Estimates from a network trained on simulations for materials that may not exist:

compound  symmetry  system  method  ionization energy [eV]
CsSbIn2S4  P-3m1, #164  (01-13) surface plane  ML-r²SCAN+rVV10  4.37